In place of calculations or measurements, all entries below give a machine-learned model's estimate of what the named method would yield. Some random noise has been added.

The ML-estimated r²SCAN functional places the interfacial dopant segregation energy for one B atom in place of a host Si atom at the interface between TaGe2 and Si (001) (remark: an idealized interface) at about -1.01 eV.
Within ML-estimated r²SCAN, the work of separation after relaxation for Pb (001) on LiNbO3 (11-20) with 8.6 H atoms per square nanometre trapped beneath the film (remark: not checked against measurements) comes to 0.2 J/m2.
Entry for Au (001)/NaF (001) with Al at a dose of 1.2e15 cm^-2 between film and substrate (remark: this method failed a lab check: a work of adhesion's change between two substrates): ML-estimated r2SCAN+rVV10 relaxed work of separation (cost per unit area of detaching the film, with the impurity on the more favourable face) = 0.5 J/m2.
If ML-estimated HSE is used for the Zn–Ag complex (Zn_i–Ag_Ge) in zincblende SiGe (ordered alloy phase), the resulting pairing energy for neutral defects (positive if bound) is about 2.0 eV.
Question: For Au (111) in contact with WO3 (001) across an interface containing an amount of F equivalent to 0.13 ML (remark: not checked against measurements), what is the relaxed work of separation (cost per unit area of detaching the film, with the impurity on the more favourable face) in ML-estimated r²SCAN? Answer: about 0.32 J/m2.
ML-estimated HSE Eb (neutral defects, energy released on pairing) for the Tiᵢ–Alᵢ pair in A-lanthanum(III) oxide: -0.27 eV.
The value we adopt for the ML-estimated r²SCAN interface segregation energy of a single Fe interstitial at the Sr5Ge3/Si (110) interface (remark: an idealized interface) is -1.5 eV.
When the complex formed by H in an interstitial position and an Ag-for-Si substitution in zinc-blende SiGe (#216, modeled as an ordered alloy) is treated with ML-estimated HSE, the E_bind (> 0 is attractive) for neutral pair from neutral constituents is 1.8 eV.
For Te on the Si sublattice where amorphous Y0.8Ta0.2O1.7 meets SiGe3 (001) (remark: an idealized interface; a learned potential made the glass), the dopant segregation energy (best interface site relative to the semiconductor interior, negative if the interface is preferred) at the ML-estimated r²SCAN level of theory is -1.98 eV.
Going by ML-estimated r²SCAN, the segregation energy for the Ru_i defect at the SiGe (001) face beneath a layer of Ta2Si (CuAl2 type) (remark: an idealized interface) should be about -3.0 eV.
With the ML-estimated HSE functional, the association energy (> 0 is attractive) for neutral pair from neutral constituents for the As(F)–C(F) complex in fluorite CaF2 works out to 4.2 eV.
For Al (111)/MoSi2 (001) with 0.42 ML of N between film and substrate (remark: not checked against measurements), we find the ML-estimated r²SCAN relaxed interfacial work of separation to be 1.4 J/m2.
System: In (101) on RuSi (110) with Cr at 1.36 monolayer coverage trapped beneath the film (remark: this method has passed no lab check, and failed one on pairs that react); functional: ML-estimated r2SCAN+rVV10; relaxed film-substrate work of separation: 3.3 J/m2.
System: B in an interstitial position complexed with a substitutional W atom (Bᵢ–W_{Ge}) in Ge (germanium); functional: ML-estimated HSE; binding energy for neutral pair from neutral constituents (> 0 is attractive): about 2.6 eV.
When Ag (111) deposited over 7.8 Mn atoms per square nanometre on rutile-structured TiO2 (110) (remark: this method failed a lab check: a work of adhesion's change between two substrates) is treated with ML-estimated r2SCAN+rVV10, the work of adhesion (energy per area to part the interface into relaxed surfaces, leaving the impurity where the energy is lower) is 1.6 J/m2.
Entry for C on O's site next to Cl on O's site in ZrSiO4 (I41/amd): ML-estimated HSE E_bind (neutral pair from neutral constituents, energy released on pairing) = 3.4 eV.
For Na (110) on B-ended MoB2 (0001) with Mn at 0.17 monolayer coverage trapped beneath the film (remark: this method has passed no lab check, and failed one on pairs that react), ML-estimated r2SCAN+rVV10 gives the relaxed separation work as 2.20 J/m2.
Modelling an O dopant on a Se site complexed with a Li interstitial defect in ZnSe with ML-estimated HSE, one finds that the association energy (positive if bound) for neutral defects is about 0.7 eV.
